ML-HSE06 + SOC gives the Ga0.0625In0.9375P/In0.1875Al0.8125As0.125P0.875 interface, pseudomorphic on Ge(110) an estimated bandgap of In0.9375Ga0.0625P of 1.4 eV.
ML-HSE06 + SOC gives the AlSb/In0.1875Al0.5625Ga0.25As interface, pseudomorphic on InP(001) an estimated bandgap of AlSb of 1.0 eV.
ML-HSE06 + SOC gives the AlSb0.9375P0.0625/In0.375Al0.625As0.125Sb0.875 interface, pseudomorphic on GaSb(001) an estimated bandgap of AlP0.0625Sb0.9375 of 1.5 eV.
ML-HSE06 + SOC predicts that the In0.9375Ga0.0625As0.9375Sb0.0625/Al0.25In0.75As interface, pseudomorphic on InP(001) has an estimated bandgap of In0.9375Ga0.0625As0.9375Sb0.0625 of 0.24 eV.
ML-HSE06 + SOC predicts that the Ga0.125In0.875As/In0.4375Al0.5625As0.875P0.125 interface, pseudomorphic on InP(001) has an estimated bandgap of In0.875Ga0.125As of 0.36 eV.
ML-HSE06 + SOC gives the Ga0.625In0.375N/Al0.875In0.125N interface, pseudomorphic on InN(0001) an estimated bandgap of In0.375Ga0.625N of 1.0 eV.
ML-HSE06 + SOC predicts that the Al0.3125Ga0.6875As0.9375P0.0625/Ge interface, pseudomorphic on InP(001) has an estimated bandgap of Al0.3125Ga0.6875As0.9375P0.0625 of 1.1 eV.
ML-HSE06 + SOC predicts that the GaSb/In0.3125Ga0.6875As0.3125Sb0.6875 interface, pseudomorphic on InAs(001) has an estimated bandgap of GaSb of 0.6 eV.